Machine-learning estimates, not calculations

Task: estimate the ML-predicted HSE06 result for Ge on Mo's site next to interstitial S in 2H-MoS2 in P63/mmc (remark: shallow levels aren't counted).
Answer: (0/-1) level's depth below the conduction band minimum 0.58 eV

Q: What does ML-predicted HSE06 give for the (Hf_Al–Sn_Al) defect complex in theta-aluminum oxide (remark: shallow levels aren't counted)?
A: The (+2/0) level's depth below the conduction band minimum is 2.26 eV.